# Values estimated by a neural network for possibly hypothetical materials (not first-principles results)

ML-r2SCAN+rVV10 run on Fm-3m KCl(100) on Cmcm Sr2Ta2O7(010) finished: shortest interfacial contact distance = 2.72 Å